Rough figures, taken from calculations and perturbed at random

Calculations on a V_Zr vacancy next to a H_i interstitial in HfZrO4 (space group Pc) (an ordered alloy) with approximate HSE06 (remark: the host may rearrange around v_Zr–H_i(+2); a lower state of v_Zr–H_i(+2) may be missing; v_Zr(0) can rearrange into a lower defect; the host may rearrange around v_Zr(0); v_Zr can rearrange into a lower defect) yield a binding energy evaluated at the host's own trapped hole's level of 1.39 eV.

Calculations on the Al_Si-La_Zr complex in zircon, ZrSiO4 with approximate HSE06 yield an association energy for Al_Si(0) + La_Zr(-1) → Al_Si–La_Zr(-1) of -0.19 eV.

Calculations on Hf on Si's site next to S on O's site in α-quartz SiO2 with approximate HSE06 (remark: the host may rearrange around Hf_Si–S_O(+2)) yield a +2/+1 ionization level above the VBM of 0.48 eV.

With approximate HSE06, we obtain for a vacant C site as a nearest neighbour of a single O atom replacing C in 4H-SiC a +1/0 ionization level above the VBM of 1.12 eV.

With approximate HSE06, we obtain for a single Sn atom replacing Ga and the P-on-N substitution on neighbouring sites in wurtzite GaN (space group P63mc) a binding energy in the neutral charge state of 0.17 eV.

With approximate r2SCAN, we obtain for the Co_Ti–V_Ti complex in C54 TiSi2 (remark: The search reached its limit of time before it had tried every likely hop, so a lower path is likelier than usual) a kinetic barrier to long-range diffusion (along [1 -1 0]) of 4.11 eV.

Calculations on a nearest-neighbor pair of a H_i interstitial and a N atom occupying an O site in cuprite Cu2O with approximate HSE06 yield an association energy for N_O(-1) + H_i(+1) → N_O–H_i(0) of 2.15 eV.

Calculations on Cu_Co with a neighbouring V_Co in CoSi2 (space group Fm-3m) (fluorite-type) with approximate r2SCAN yield a migration enthalpy (in all three dimensions) of 2.66 eV.

With approximate HSE06, we obtain for the Al monovacancy paired with a single Mg atom replacing Al at nearest-neighbour distance in 2H-AlN (remark: Mg_Al–v_Al can rearrange into a lower defect; v_Al can rearrange into a lower defect) an energy released by the reaction Mg_Al(-1) + v_Al(-2) → Mg_Al–v_Al(-3) of -0.88 eV.

Calculations on substitutional Ta on the Sn sublattice paired with substitutional Zn on the Sn sublattice in rutile SnO2 with approximate HSE06 yield a thermodynamic +1/0 level above the valence band of 0.23 eV.

With approximate HSE06, we obtain for the nearest-neighbour pair of the In-on-Hf substitution and substitutional C on the O site in monoclinic HfO2 (remark: the host may rearrange around C_O–In_Hf(+5); the host may rearrange around C_O(+6); C_O(+6) may not be converged) a binding energy (attraction positive) for C_O(+6) + In_Hf(-1) → C_O–In_Hf(+5) of 1.99 eV.

Calculations on Al substituting for C immediately neighbouring N occupying one C site in C (space group Fd-3m) with approximate HSE06 yield a E(+1/0) − E_VBM of -0.28 eV.